Predictions of a model fitted to DFT (not calculations):

compound & space group & system & method & remark & result \\
\hline
orthorhombic AlMg₁₇LaCaGe₂ & Cmce, no. 64 & - & ML-r²SCAN & - & free-carrier plasma frequency 3.1 eV \\
cubic Li₁₆O₇ & Fm-3m, no. 225 & - & ML-r²SCAN, without spin-orbit coupling, over all directions & - & conduction-band effective mass 0.9 m_0 \\
triclinic Sc₆Si₁₀Se₂₉ & P-1, no. 2 & - & ML-HSE06 & - & predicted band gap E_g 2.2 eV \\
melt-quenched amorphous Lu₀.₇₃Al₀.₂₇O₀.₆N₀.₆ & - & - & ML-r²SCAN+rVV10 & a learned potential made the glass & tensile modulus 131 GPa \\
monoclinic TmPrTeSe₂ & P2₁/m, no. 11 & - & ML-r²SCAN & - & m_h* 0.5 m_0 \\
SrMg2Sn2 & I4/mmm & (112) surface & ML-r²SCAN & - & surface energy per unit area 0.5 J/m² \\
ZnO(10-10)–Zr₂Ni interface & - & - & ML-r²SCAN & - & interfacial energy per unit area (γ_int) -4.2 J/m² \\
orthorhombic ordered BaSe₀.₇₅S₀.₂₅ & Pmmm, no. 47 & potassium-for-barium substitution & an ML model of the study of a defect (r²SCAN, against HSE06's band edges) & further charges may be stable & E_form (mid-gap Fermi level, growth conditions favoring the defect) -0.1 eV \\
Al₀.₁₈₇₅Ga₀.₈₁₂₅As₀.₆₂₅P₀.₃₇₅/Al₀.₉₃₇₅Ga₀.₀₆₂₅As₀.₀₆₂₅P₀.₉₃₇₅ heterojunction, (001) orientation, at the in-plane lattice constant of GaP & - & - & ML-HSE06 + SOC & this method failed a lab check & electron barrier from Al₀.₁₈₇₅Ga₀.₈₁₂₅As₀.₆₂₅P₀.₃₇₅ into Al₀.₉₃₇₅Ga₀.₀₆₂₅As₀.₀₆₂₅P₀.₉₃₇₅ -0.5 eV \\
Mn in Ni at 550 K & - & - & ML-r²SCAN & - & ΔG_seg at grain boundaries -0.2 eV \\
trigonal La₂YC & P-3m1, no. 164 & (0001) surface & ML-RPBE & - & OH adsorption energy using the revised PBE functional of Hammer, Hansen and Nørskov -2.3 eV \\
monoclinic Nb₂SiSe₄ & P2₁/c, no. 14 & - & ML-r²SCAN+rVV10 & - & m_h* 0.8 m_0 \\
orthorhombic CaSiN₂ & Pna2₁, no. 33 & - & ML-r²SCAN & - & ΔH_f -1.5 eV atom⁻¹ \\
YNiBi(110) covered by MgSb₂O₆(100) & - & - & ML-r²SCAN+rVV10 & this method failed a lab check & work of separation 2.5 J/m² \\
orthorhombic BiSr₂FrO₅ & Immm, no. 71 & (010) surface & ML-r²SCAN & - & E_vac − E_VBM 4.3 eV \\
orthorhombic Mo₄O₁₁ & Pmc2₁, no. 26 & - & ML-HSE06 & - & predicted band gap E_g 0.0 eV \\
P21/c Pt5Se4(001) on F-43m BP(110) & - & - & ML-r²SCAN+rVV10 & this method failed a lab check & work of separation 1.3 J/m² \\
orthorhombic CaMgTe₂ & Pnma, no. 62 & fluorine-for-tellurium substitution, at the chemical potential limit most favorable to the defect & ML-r²SCAN+rVV10 with HSE06 band edges & further charges may be stable & defect formation energy at mid-gap 1.1 eV \\
monoclinic Nb₁₈Fe₄O₅₁ & C2/m, no. 12 & - & ML-r²SCAN & - & G-modulus 72 GPa \\
monoclinic GaZn₃Mg₄GeN₇ & C2, no. 5 & - & ML-r²SCANh & without LO-TO splitting & highest Γ-point phonon frequency 709 cm^-1 \\
MgBe₂N₂(10-11) deposited on IrP₃(100) & - & - & ML-r²SCAN+rVV10 with HSE06 band edges & - & hole barrier from MgBe₂N₂ into IrP₃ -1.4 eV \\
Ru(0001)/Ti-terminated Ti₂SnC(0001) interface & - & - & ML-r²SCAN+rVV10 & this method failed a lab check & work of separation 5.7 J/m² \\
monoclinic Ti₃PbO₇ & P2₁/m, no. 11 & (210) surface & an ML model of the study of adsorption in HSE06+D4 (starting from r²SCAN's structures) & - & CO adsorption energy (HSE06+D4) -0.4 eV \\
monoclinic InLaC & C2/m, no. 12 & - & ML-r²SCAN & - & ΔH_f -0.5 eV atom⁻¹ \\
Mg₀.₁₂₅Zn₀.₈₇₅O/Mg₀.₁₈₇₅Cd₀.₁₈₇₅Zn₀.₆₂₅O heterojunction, (0001) orientation, at the in-plane lattice constant of ZnO & - & - & ML-HSE06 + SOC & this method failed a lab check & electron barrier from Mg₀.₁₂₅Zn₀.₈₇₅O into Mg₀.₁₈₇₅Cd₀.₁₈₇₅Zn₀.₆₂₅O -0.4 eV \\
Mn₅Ge₃(0001)/ZnSe(100) interface & - & - & ML-r²SCAN+rVV10 with HSE06 band edges & this method failed a lab check & n-type Schottky barrier 1.1 eV \\
rhombohedral Co₈Sn₇VB₁₆O₄₈ & R-3, no. 148 & - & ML-r²SCAN+U & - & K_0 171 GPa \\
BaBiO₃(001) deposited on SrNiF₆(11-20) & - & - & ML-r²SCAN+rVV10 with HSE06 band edges & - & hole barrier from BaBiO₃ into SrNiF₆ 3.0 eV \\
monoclinic BiTeO₄ & P2/m, no. 10 & - & ML-r²SCAN+rVV10 & - & ΔH_f -1.2 eV atom⁻¹ \\
orthorhombic RuCu₂O₄ & Fddd, no. 70 & vacant copper site & ML-r²SCAN with HSE06 band edges & further charges may be stable & (0/-) thermodynamic transition level above the valence band edge 0.7 eV \\
melt-quenched amorphous Zn₁₇Te₈₃ (at.%) & - & - & ML-r²SCAN+rVV10 & a learned potential made the glass & tensile modulus 22 GPa \\
monoclinic VTaNiO₆ & C2/m, no. 12 & (001) surface, from the bulk band edges & ML-HSE06 & - & E_vac − E_VBM 7.7 eV \\